# Surrogate-model predictions for real and hypothetical materials (not first-principles results)

Calculations on La2RhSi2 in C2/m with ML-r2SCAN meta-GGA yield an estimated band gap E_g of 0.0 eV.
With ML-r2SCAN+U, we obtain for Ba15Cu8CdMo8O48 in P-4m2 an estimated band gap E_g of 1.6 eV.
With ML-r2SCAN meta-GGA, we obtain for Zr4CdSnC2 in P-6m2 an estimated band gap E_g of 0.0 eV.
With ML-r2SCAN+rVV10, we obtain for BaFeON in Pca21 an estimated band gap E_g of 1.5 eV.
With ML-r2SCAN meta-GGA, we obtain for LaNi2SnAs in Pm an estimated band gap E_g of 0.0 eV.
Calculations on MnCoCuGa in I-4m2 with ML-r2SCAN meta-GGA yield an estimated band gap E_g of 0.0 eV.
With ML-r2SCAN+rVV10, we obtain for Dy2SnI2 in P-3m1 (remark: 4f levels left out) an estimated band gap E_g of 0.1 eV.
With ML-r2SCAN meta-GGA, we obtain for Sr2YBiSe5 in C2/m an estimated band gap E_g of 2.0 eV.
Calculations on Ge2TeI2 in R-3m with ML-r2SCAN meta-GGA yield an estimated band gap E_g of 1.4 eV.
Calculations on Pb3SiS8 in C2/m with ML-r2SCAN+rVV10 yield an estimated band gap E_g of 0.5 eV.
With ML-r2SCAN+rVV10, we obtain for La2Cu2Al in Immm an estimated band gap E_g of 0.0 eV.
With ML-r2SCAN+U, we obtain for BeSO4 in R-3 an estimated band gap E_g of 7.4 eV.